compound	symmetry	theory	result
RaHf(AlO3)2	R-3c	ML-r2SCAN shifted to the HSE06 gap	ideal solar cell efficiency for a 0.5 μm thick absorber with direct absorption only 0.0 %
TiMnCoCu	F-43m	ML-r2SCAN meta-GGA	spin polarization of the current 38 %